compound  space group  theory  effective g$_{33}$ along the optimum direction [mV m/N]
BaCaZnN$_2$  I4mm  ML-r2SCAN meta-GGA  30
LaZrRuO$_6$  P312  ML-r2SCAN and HSE06  18
Ca2ZnN2  Cmc21  ML-r2SCAN meta-GGA  55
SrMg(O2)2  C2  ML-r2SCAN meta-GGA  29
HgZnSe2  Cm  ML-r2SCAN meta-GGA  39
HgMgS2  P-4m2  ML-r2SCAN meta-GGA  92
LaBi$_3$V$_4$O$_{16}$  P1  ML-r2SCAN meta-GGA  37
CaPtTeO6  P312  ML-r2SCAN meta-GGA  20
CdZnS$_2$  I$\bar{4}$2d  ML-r2SCAN meta-GGA  48
Ag$_2$MgGeS$_4$  I$\bar{4}$2m  ML-r2SCAN+rVV10 and r2SCAN  95
CdScAsS  R3m  ML-r2SCAN+rVV10 and r2SCAN  30
Cu$_4$MnSn$_2$S$_7$  C2  ML-r2SCAN and PBEsol+U  15
SrY2Fe2O7  I4mm  ML-r2SCAN+U and HSE06  36
Zn$_3$GaRhS$_6$  R3m  ML-r2SCAN meta-GGA  19
TiNb(AsO$_4$)$_3$  R3c  ML-r2SCAN meta-GGA  18
Sr$_2$LaAlS$_5$  Cmc2$_1$  ML-r2SCAN meta-GGA  47
TaFeRuAl  F$\bar{4}$3m  ML-r2SCAN meta-GGA  5
barium tetragermanate-type BaSi$_4$O$_9$  P321  ML-r2SCAN meta-GGA  1
Zn$_2$ZrO$_4$  P4$_1$22  ML-r2SCAN meta-GGA  1
Fr2SrSiO4  P3121  ML-r2SCAN meta-GGA  13
Li$_2$Nb$_4$O$_{11}$  Cmc2$_1$  ML-r2SCAN meta-GGA  69
Dy$_3$HgCrS$_7$  P6$_3$  ML-r2SCAN and HSE06  56
KLuPO$_4$F  Cc  ML-r2SCAN meta-GGA  47
SrCaMgN$_2$  I4mm  ML-r2SCAN meta-GGA  58
Sn$_3$W(AsO$_4$)$_6$  R3  ML-r2SCAN meta-GGA  32
Ca$_7$CuPt$_2$O$_{12}$  C2  ML-r2SCAN and HSE06  14
AgAuSi2Te4  I-4  ML-r2SCAN+rVV10 and r2SCAN  30
Na$_3$Sr$_3$InSb$_4$  P1  ML-r2SCAN+rVV10 and r2SCAN  84
Zn(NH$_3$)CO$_3$  Pna2$_1$  ML-r2SCAN+rVV10 and r2SCAN  242
Na$_3$Ca$_3$GaN$_4$  Cc  ML-r2SCAN meta-GGA  55
Rb3Ca3GaP4  P63mc  ML-r2SCAN meta-GGA  42
melilite-type Sr$_2$ZnSi$_2$O$_7$  -  ML-r2SCAN meta-GGA  8